ML-r2SCAN meta-GGA gives monoclinic Y5TiBiO12 (space group P2_1/m, No. 11) an intensity of the strongest IR band of 2145 km/mol.